Rough figures, taken from calculations and perturbed at random.

The short answer is that the approximate r2SCAN meta-GGA E_bind ((Va_O-H_i)[3-] from Va_O[2-] + H_i[-], > 0 is attractive) for a vacancy of O next to interstitial H in ZrSiO4 (I41/amd) is 0.1 eV.
Question: For P-3m1 CaO2H2(0001) on Imma Zn2SnO4(101) [spinel (111)], what is the VBO (film − the substrate) in approximate r²SCAN+rVV10 with HSE06 band edges? Answer: about -1.14 eV.
The approximate r²SCAN+rVV10 with HSE06 band edges CBO (film − the substrate) for AgCoO2(0001) [P63/mmc] on a Si3N4(10-10) [P63/m] substrate is about -1.94 eV.
Within approximate r2SCAN meta-GGA, the energy of segregation to the interface from within In0.5Ga0.5P for Cu as an interstitial at the interface of In0.5Al0.5P on In0.5Ga0.5P(001) (1.55×10¹⁴ per cm²) comes to -0.13 eV.
The value we adopt for the approximate HSE06 hybrid DFT E_bind (neutral pair from neutral constituents, > 0 is attractive) of C on O's site next to Ca on Ga's site in β-Ga2O3 (C2/m) is about 2.1 eV.
Next is Cr migration by the vacancy mechanism in Ta (Im-3m, bcc, on Ta's site, paired with a vacancy of Ta), where approximate r2SCAN meta-GGA puts the vacancy formation energy E_f at 2.9 eV.
